Au₂ZrAl (space group Fm3̄m) by ML-DFT (r2SCAN) => cell volume per atom 17.8 A^3/atom
Mn3Pd6Pb (space group P4/mmm) by ML-DFT (r2SCAN) => maximum plasma frequency 3.81 eV
Li3AlW2O6(SbO4)2 (space group P-1) by ML-r²SCAN shifted to the HSE06 gap => ideal solar cell efficiency η (thickness L = 0.5 μm, direct absorption) 0.1 %
SiTe₂Mo₃S₉ (space group P2₁3) by ML-r²SCAN+rVV10 and r²SCAN => maximum harvesting FOM (e31,f)²/(ε_0ε_r) 0.15 GPa